# Machine-learning estimates for materials that may not exist (not first-principles results)

When the interface between Zr3Ir and AlN(000-1) is calculated with ML-r²SCAN with HSE06 band edges (remark: this method failed a lab check), the electron barrier is 1.5 eV.
When the interface between RhGa and SiGe(100) is calculated with ML-r²SCAN with HSE06 band edges (remark: this method failed a lab check), the electron barrier is 0.8 eV.
When the interface between BeCu and AlGaN2(0001) is calculated with ML-r²SCAN with HSE06 band edges (remark: this method failed a lab check), the electron barrier is 1.2 eV.
When the interface between ZrW2 and 3C-SiC(100) is calculated with ML-r²SCAN with HSE06 band edges (remark: this method failed a lab check), the electron barrier is 0.4 eV.
When the interface between Zr5Te4 and GaN(10-10) is calculated with ML-r²SCAN with HSE06 band edges (remark: this method failed a lab check), the electron barrier is 0.7 eV.
When the interface between Pt2Te3 and Si(111), with Se segregated at the interface is calculated with ML-r²SCAN with HSE06 band edges (remark: this method failed a lab check), the electron barrier is 0.5 eV.
We ran ML-r²SCAN with HSE06 band edges on the interface between TaRh3 and InGaAs2(001) (remark: this method failed a lab check) and found that its electron barrier is 0.0 eV.
We ran ML-r²SCAN with HSE06 band edges on the interface between Pd2As and Si(110), with In segregated at the interface (remark: this method failed a lab check) and found that its electron barrier is 0.6 eV.
When ZrNi on Si(111), with segregated N is calculated with ML-r²SCAN with HSE06 band edges (remark: this method failed a lab check), the electron barrier is 0.4 eV.
When BaSi6 on O-terminated diamond(001) is calculated with ML-r²SCAN with HSE06 band edges (remark: this method failed a lab check), the electron barrier is 3.0 eV.
When the interface between WB and AlN(0001) is calculated with ML-r²SCAN with HSE06 band edges (remark: this method failed a lab check), the electron barrier is 2.8 eV.
When the interface between ScIr and α-Ga2O3(0001) is calculated with ML-r²SCAN with HSE06 band edges (remark: this method failed a lab check), the electron barrier is 0.1 eV.